TiV2Mn2Co in P-3m1
functional: ML-r²SCAN
ε′(633 nm): 6.0

TlCu(SeO4)(OH) in P21/m
functional: ML-HSE
reflectance in the transparent region below the gap: 0.088

Cr2Pb3S4O12 in P-1, at 300 K
functional: ML-r2SCAN+U
heat-capacity-weighted anharmonic phonon linewidth as a percentage of frequency: 5.67

a-Si0.69Al0.21Li0.1O1.745
functional: ML-r2SCAN+rVV10
remark: a learned potential made the glass
avg. CN of cations: 3.98